- I41/a SrMoO4(101) on P42/mnm ZrO2(101): ML-r2SCAN+rVV10 shortest distance across the interface 2.1 angstrom
- film of SrMg (111) (Pm-3m) on TiN (100) (Fm-3m): ML-r2SCAN+rVV10 shortest distance across the interface 2.1 angstrom
- R-3m LiRhO2(0001) on C2/c CaGa4O7(110): ML-r2SCAN+rVV10 shortest distance across the interface 1.8 angstrom
- film of PdCu3 (100) (Pm-3m) on InNbO4 (11-1) (P2/c), coincidence cell 2: ML-r2SCAN+rVV10 shortest distance across the interface 2.0 angstrom
- film of Pd2B (010) (Pnnm) on Cu2SiSe3 (010) (Cc): ML-r2SCAN+rVV10 shortest distance across the interface 2.2 angstrom
- I4/mmm TaNi2(110) on P-3m1 PtSe2(0001): ML-r2SCAN+rVV10 shortest distance across the interface 2.3 angstrom
- film of TiRu (110) (Pm-3m) on AlAs (110) (F-43m): ML-r2SCAN+rVV10 shortest distance across the interface 2.5 angstrom
- film of Gd2O3 (110) (Ia-3) on HfO2 (100) (P4_2/nmc): ML-r2SCAN+rVV10 shortest distance across the interface 2.1 angstrom
- Cmcm MgTi2O5(001) on Fm-3m SrF2(110), fit 2: ML-r2SCAN+rVV10 shortest distance across the interface 1.9 angstrom
- film of Zr5Ge3 (0001) (P6_3/mcm) on Ti2O (01-11) (P-3m1): ML-r2SCAN+rVV10 shortest distance across the interface 2.3 angstrom
- P63/mmc Ru(0001) on Fm-3m KCl(100): ML-r2SCAN+rVV10 shortest distance across the interface 2.7 angstrom
- Pm-3m Sr3SnO(100) on P63/mmc Co(10-10): ML-r2SCAN+rVV10 shortest distance across the interface 2.6 angstrom
- film of Ti3Al (10-10) (P6_3/mmc) on Mo2C (111) (Pbcn): ML-r2SCAN+rVV10 shortest distance across the interface 2.1 angstrom
- film of Ni3Si (111) (Pm-3m) on Ca2V2O7 (001) (P-1): ML-r2SCAN+rVV10 shortest distance across the interface 1.8 angstrom
- film of W2C (010) (Pbcn) on SnS2 (0001) (P-3m1): ML-r2SCAN+rVV10 shortest distance across the interface 2.3 angstrom
- P-6m2 MoP(0001) on Fm-3m Rh(111): ML-r2SCAN+rVV10 shortest distance across the interface 2.5 angstrom
- Cmcm InVO4(010) on C2/c LuNbO4(22-1), fit 3: ML-r2SCAN+rVV10 shortest distance across the interface 2.0 angstrom
- P42/mnm CoF2(100) on Fm-3m PbTe(100): ML-r2SCAN+rVV10 shortest distance across the interface 2.7 angstrom
- film of InGaSb2 (001) (P-4m2) [zincblende (100)] on Li2O (111) (Fm-3m), coincidence cell 2: ML-r2SCAN+rVV10 shortest distance across the interface 2.0 angstrom
- film of RuAl (110) (Pm-3m) on LaCuOS (001) (P4/nmm): ML-r2SCAN+rVV10 shortest distance across the interface 2.3 angstrom
- R3m NiS(11-20) on Fm-3m LaSe(100): ML-r2SCAN+rVV10 shortest distance across the interface 2.7 angstrom
- film of Pd3Sn (100) (Pm-3m) on LaRu2 (111) (Fd-3m): ML-r2SCAN+rVV10 shortest distance across the interface 2.6 angstrom
- Cmc21 BaMgF4(010) on F-43m GaP(110): ML-r2SCAN+rVV10 shortest distance across the interface 2.1 angstrom
- film of Sr2GeSe4 (100) (Ama2) on K3OI (100) (Pm-3m): ML-r2SCAN+rVV10 shortest distance across the interface 2.3 angstrom
- film of BaF2 (110) (Fm-3m) on BPO4 (100) (I-4): ML-r2SCAN+rVV10 shortest distance across the interface 2.6 angstrom
- film of SrO (100) (Fm-3m) on Ca2Ta2O7 (100) (Fd-3m), coincidence cell 2: ML-r2SCAN+rVV10 shortest distance across the interface 2.0 angstrom
- film of Ti3SiC2 (0001) (P6_3/mmc) on TiO2 (101) (I4_1/amd): ML-r2SCAN+rVV10 shortest distance across the interface 2.0 angstrom
- film of CdS (11-20) (P6_3mc) on LiAlSi (110) (F-43m): ML-r2SCAN+rVV10 shortest distance across the interface 2.3 angstrom
- film of LaTe (100) (Fm-3m) on HfO2 (100) (Pca2_1): ML-r2SCAN+rVV10 shortest distance across the interface 2.4 angstrom
- film of BaF2 (111) (Fm-3m) on CuS (0001) (P6_3/mmc): ML-r2SCAN+rVV10 shortest distance across the interface 2.1 angstrom
- film of Rb2S3 (100) (Cmc2_1) on InGaZnO4 (11-20) (R3m): ML-r2SCAN+rVV10 shortest distance across the interface 2.4 angstrom
- film of Nb5Te4 (110) (I4/m) on TaN (100) (Fm-3m): ML-r2SCAN+rVV10 shortest distance across the interface 2.4 angstrom